# Output of a DFT surrogate for materials that may not exist (not first-principles results)

We ran ML-r2SCAN with hybrid band edges on a-La0.6Mg0.4O1.3 on top of InP (remark: a learned potential made the glass; this method failed a lab check) and found that its electron tunneling barrier is 2.49 eV. We ran ML-r2SCAN with hybrid band edges on a-Ti0.9Hf0.1O2 on top of GaAs (remark: a learned potential made the glass; this method failed a lab check) and found that its electron tunneling barrier is 0.64 eV. When a-Nb2Ge2O9 on top of 4H-SiC is calculated with ML-r2SCAN with hybrid band edges (remark: a learned potential made the glass; this method failed a lab check), the electron tunneling barrier is 0.33 eV. When amorphous Ta0.8Hf0.2O2.06N0.23 on GaN is calculated with ML-r2SCAN with hybrid band edges (remark: a learned potential made the glass; this method failed a lab check), the electron tunneling barrier is 1.11 eV. When amorphous Zr0.6Hf0.4O1.22N0.52 on Si is calculated with ML-r2SCAN with hybrid band edges (remark: a learned potential made the glass; this method failed a lab check), the electron tunneling barrier is 0.70 eV. When a-BeO on top of InAs is calculated with ML-r2SCAN with hybrid band edges (remark: a learned potential made the glass; this method failed a lab check), the electron tunneling barrier is 4.78 eV. We ran ML-r2SCAN with hybrid band edges on a-Si0.6Ti0.4O2 on top of InAlAs2 (remark: a learned potential made the glass; this method failed a lab check) and found that its electron tunneling barrier is 1.36 eV. When a-La2O3 on top of SiGe is calculated with ML-r2SCAN with hybrid band edges (remark: a learned potential made the glass; this method failed a lab check), the electron tunneling barrier is 2.15 eV. We ran ML-r2SCAN with hybrid band edges on a-Ti0.9Ho0.1O1.95 on top of 4H-SiC (remark: a learned potential made the glass; this method failed a lab check; 4f levels left out) and found that its electron tunneling barrier is -0.42 eV. When a-La0.8Sm0.2O1.5 on top of 4H-SiC is calculated with ML-r2SCAN with hybrid band edges (remark: a learned potential made the glass; this method failed a lab check; 4f levels left out), the electron tunneling barrier is -0.03 eV. We ran ML-r2SCAN with hybrid band edges on a-Al0.5Zn0.5O0.76P0.33 on top of GaN (remark: a learned potential made the glass; this method failed a lab check) and found that its electron tunneling barrier is 1.19 eV. We ran ML-r2SCAN with hybrid band edges on amorphous Ba0.6Si0.4O1.2N0.13 on 4H-SiC (remark: a learned potential made the glass; this method failed a lab check) and found that its electron tunneling barrier is 0.93 eV.